# Surrogate-model predictions for real and hypothetical materials (not first-principles results)

We ran ML-r2SCAN meta-GGA on a neutral vacancy on the Rh sublattice (V_Rh) in Ti3Rh (#225) (Rh-rich growth conditions) and found that its formation energy is 3.9 eV.
We ran ML-r²SCAN+rVV10 with HSE06 band edges on LaCd(100) deposited on WSe2(0001) (remark: this method failed a lab check) and found that its electron barrier is 0.5 eV.